Estimates for ideal, clean interfaces

TiAl3(112)/K3OI(100) interface; surrogate r2SCAN+rVV10 (remark: this method failed a lab check: work of separation); work of separation: 1.86 J/m²
P63/mmc Co(10-10) on Pnma SrCaSi(001); surrogate r2SCAN+rVV10 (remark: this method failed a lab check: work of separation); work of separation: 2.25 J/m²